Estimates, from a fitted model

Table. ML-estimated Debye temperature [K].
MgRu6P4 [P-6m2]: 383
As5 In2 Na1 O16: 380
Gd1 Zn13: 338
Cr2GaIn: 333
La2Ru3Al5: 302
La1 Nd1 O1 S1 Se1: 269
Ba7 Ge4 S10 Sr1 Te6: 191
K0.1Rb0.9CoF3 [Pm-3m]: 394
Ba2 Fe1 Ir1 O6 [C2/m]: 345
Ge4Ir: 321
Ge1 O1 Tb1: 318
Co1 Ge3: 388
Li3 P1 Se3: 225
Cd0.96Zn0.04Se: 185
CoVAs: 428
AgCuV0.95P0.05O4: 339
Ta0.8Zr0.2S2: 258
As2 Ba1 Mn2 O2 Sr2: 252
Ga2 Nb5 P1: 399
Sr3Nb2ZnO9 [P-3m1]: 403
O8 Se2 Zr1 [Pnma]: 382
Ba2 Ni1 Si3: 280
As2 Cu1 La1: 276
As5 Ca2 Cu6 [I4/mmm]: 243
BeS2 [Pa-3]: 573
Ni2 Si1 Y1: 366
LaCu0.32V0.08Te2: 201
Bi3 Mn1 Pt1: 113
MnSb2 (manganese diantimonide) [Pnnm]: 257
Hf1 Sb2 Zn1: 239
As2 Ca2 Cu1 Mn2 O2: 281
B18 C34 Ce33 Eu13: 274